{"compound": "tetragonal SrPtZn6", "space_group": "P4/mmm, No. 123", "system": "(102)-oriented surface", "method": "ML-r2SCAN", "vacuum work function [eV]": 3.64}
{"compound": "Ti(CH3)2(PH)Cl·H2P", "space_group": "P21/c", "method": "ML-r²SCAN+rVV10", "electron band mass [m_e]": 11.2}
{"compound": "Mo(110)/NiSi3P4(102) contact", "method": "ML-r²SCAN+rVV10 with HSE06 band edges", "remark": "this method failed a lab check", "φBn [eV]": 0.43}
{"compound": "Sr2FeAuO6", "space_group": "C2/m", "system": "at 300 K", "method": "ML-r²SCAN+U", "isotopically pure lattice thermal conductivity [W/m·K]": 3.3}
{"compound": "triclinic C24H40O2", "space_group": "P-1, No. 2", "method": "ML-r2SCAN", "remark": "without LO-TO splitting", "highest phonon wavenumber at q = 0 (without LO–TO splitting) [1/cm]": 3164}
{"compound": "triclinic Cs4Ni2Br3Cl5", "space_group": "P-1, No. 2", "method": "ML-r2SCAN", "estimated band gap [eV]": 1.85}
{"compound": "Pnnm CuSe2(010) on P-3m1 Ba3MgNb2O9(0001)", "method": "ML-r²SCAN+rVV10 with HSE06 band edges", "remark": "this method failed a lab check", "φBn [eV]": 3.57}
{"compound": "LiZr2O2N", "space_group": "P-3m1", "method": "ML-r2SCAN", "plasma energy ħω_p [eV]": 4.21}
{"compound": "Pt(111) on ZrO2-ended BaZrO3(001) (cubic perovskite structure)", "method": "ML-r²SCAN+rVV10 with HSE06 band edges", "φBn [eV]": 2.50}
{"compound": "Sc2W3Ru", "space_group": "R-3m", "system": "(10-14) surface", "method": "ML-r2SCAN", "E_surf [J/m²]": 2.77}
{"compound": "tetragonal Y5Ni2Br2", "space_group": "I4/mcm, No. 140", "system": "(102)-oriented surface", "method": "ML-RPBE", "RPBE-calculated oxygen adsorption energy ΔE_O* [eV]": -2.99}
{"compound": "monoclinic NaLi5Cl6", "space_group": "C2/m, No. 12", "system": "(100)-oriented surface", "method": "ML-r2SCAN", "E_surf [J/m²]": 0.23}
{"compound": "WSe2(0001) with a CdTe(110) overlayer, lattice match 2", "method": "ML-r²SCAN+rVV10 with HSE06 band edges", "valence band discontinuity ΔEv (positive if higher in the film) [eV]": -0.36}
{"compound": "hexagonal LaPt5", "space_group": "P6/mmm, No. 191", "system": "(21-31)-oriented surface", "method": "ML-r2SCAN", "vacuum work function [eV]": 4.55}
{"compound": "Rb2HfO3", "space_group": "Pnma", "system": "temperature: 300", "method": "ML-r2SCAN", "Tr(κL)/3 of the isotopically pure material at 300 K (BTE, r2SCAN functional) [W/m·K]": 1.35}
{"compound": "Fe4Ru", "space_group": "I4/m", "system": "(231) surface", "method": "ML-r2SCAN", "E_surf [J/m²]": 2.69}
{"compound": "La2Rh3Cu", "space_group": "R-3m", "system": "(11-23) surface", "method": "ML-r2SCAN", "E_surf [J/m²]": 1.30}
{"compound": "cubic Rh4AgP12", "space_group": "Im-3, No. 204", "system": "(411)-oriented surface", "method": "ML-r²SCAN+rVV10", "vacuum work function [eV]": 5.01}
{"compound": "InxGa1−xAs (x = 0.875)/InSb heterojunction on a (110) InP substrate", "method": "ML-HSE06 with spin–orbit coupling", "remark": "this method failed a lab check", "conduction band discontinuity ΔEc (positive if higher in the second layer) [eV]": 0.40}
{"compound": "Ba6WO6F6", "space_group": "R-3", "system": "interstitial H", "method": "ML-r²SCAN+rVV10 with HSE06 band edges", "remark": "further charges may be stable", "(−/0) defect level above the top of the valence band [eV]": 3.91}
{"compound": "monoclinic Ga2Al9", "space_group": "P21/c, No. 14", "method": "ML-r2SCAN", "heat of formation [eV per atom]": 0.07}
{"compound": "tetragonal Co12Ge7IrPd", "space_group": "P4/mmm, No. 123", "method": "ML-r2SCAN", "B0 [GPa]": 194}
{"compound": "Y4Sn4Pd4Ru3Pt", "space_group": "P2", "method": "ML-r2SCAN", "plasma energy ħω_p [eV]": 2.56}
{"compound": "triclinic Na2MgAl2ZnS6", "space_group": "P-1, No. 2", "method": "ML-r2SCAN", "B0 [GPa]": 41.5}
{"compound": "MnCr2S4", "space_group": "C2/m", "method": "ML-r²SCAN and PBEsol+U", "static dielectric constant": 16.1}
{"compound": "orthorhombic Ca5Sn2As6", "space_group": "Pbam, No. 55", "system": "Br_i defect, at the defect's most favorable μ limit", "method": "ML-r²SCAN+rVV10 with HSE06 band edges", "remark": "further charges may be stable", "ΔHf (EF = E_VBM + Eg/2) [eV]": 2.42}
{"compound": "orthorhombic Zn2SrZr2O7", "space_group": "Ibam, No. 72", "method": "ML-r2SCAN", "electron band mass [m_e]": 0.60}
{"compound": "orthorhombic Zr2AlPd", "space_group": "Amm2, No. 38", "method": "ML-r2SCAN", "modulus of elasticity in shear [GPa]": 40.3}
{"compound": "BiTaO4", "space_group": "P-1", "system": "interstitial H", "method": "an ML model of the study of a defect (r²SCAN, against HSE06's band edges)", "remark": "further charges may be stable", "mid-gap defect formation energy in the most favourable chemical-potential limit [eV]": 0.36}
{"compound": "K2TiTeS2", "space_group": "Cmcm", "system": "neutral S vacancy, S-rich", "method": "ML-r²SCAN+rVV10", "E_form [eV]": 3.82}
{"compound": "orthorhombic Mg2SeS", "space_group": "Pnma, No. 62", "system": "V_S[0] defect, S-rich conditions", "method": "ML-r²SCAN+rVV10", "E_form [eV]": 4.64}
{"compound": "non-crystalline Ta-Te-Si-O (cation ratio Ta:Te:Si = 67:19:14)", "method": "ML-r²SCAN+rVV10", "remark": "a learned potential made the glass", "density [g/cm^3]": 6.40}